A fitted model's guesses (not simulated directly):

Task: estimate the ML-r²SCAN result for triclinic AgMnO4 (space group P-1, no. 2).
Answer: me* 3 m_0

Task: estimate the ML-r²SCAN result for the (211) surface of BaCu2GeS4 (space group I-42m).
Answer: ionization energy 4.7 eV

Q: What does ML-r²SCAN with HSE06 band edges give for Mg vacancy in MgAlON (space group R3m) (remark: further charges may be stable)?
A: The (-/0) acceptor level above the valence band is 1.4 eV.

Task: estimate the ML-r²SCAN result for the (0001) surface of Rb3Sc8Zr3S16 (space group P63/mmc).
Answer: E_surf 0.3 J/m2

Task: estimate the ML-HSE06 result for monoclinic SrNb2O6 (space group C2/m, no. 12).
Answer: electronic dielectric constant 3.7

Task: estimate the ML-r²SCAN+rVV10 result for Er2IrTe (space group R3m).
Answer: free-carrier plasma frequency 3.4 eV

Q: What does ML-r²SCAN give for triclinic Sr3Ca2Mg5Ti4Si6O30 (space group P-1, no. 2)?
A: The electronic dielectric constant is 3.6.

Q: What does ML-r²SCAN+rVV10 give for a-Si–As–Te–Se (23 at.% Si, 27 at.% As, 30 at.% Te and 20 at.% Se) (remark: a learned potential made the glass)?
A: The modulus of elasticity is 18 GPa.

Task: estimate the ML-DD-RSH-CAM result for N vacancy in YAl3N4 (space group P-43m) (remark: further charges may be stable).
Answer: (-/0) acceptor level above the valence band 4.0 eV

Q: What does ML-r²SCAN give for ErSb on Si(111)?
A: The interface energy is 0.7 J/m2.

Task: estimate the ML-r²SCAN+rVV10 result for amorphous Zn-doped In2O3 (4 cation % Zn) (remark: a learned potential made the glass).
Answer: modulus of elasticity 109 GPa

Task: estimate the ML-r²SCAN result for a (001)-oriented surface of orthorhombic LiCuVO4 (space group Imma, no. 74).
Answer: ionization energy 6.7 eV

Q: What does ML-r²SCAN+D4 give for tetragonal Ca4LaIr2ICl (space group I4/mcm, no. 140)?
A: The ΔEf is -1.1 eV atom⁻¹.

Task: estimate the ML-PBEsol result for HfTiSi2 (space group Fm-3m).
Answer: estimated band-gap energy 0.0 eV

Task: estimate the ML-r²SCAN+rVV10 result for Fm-3m Co2MnAl(100) on I41/amd HfSiO4(100) (remark: this method failed a lab check).
Answer: work of separation per unit area 1.4 J/m2

Task: estimate the ML-r²SCAN+rVV10 result for Ag2SiS3 (001) (P21/c)/W (100) (Im-3m) (remark: this method failed a lab check).
Answer: work of separation per unit area 2.7 J/m2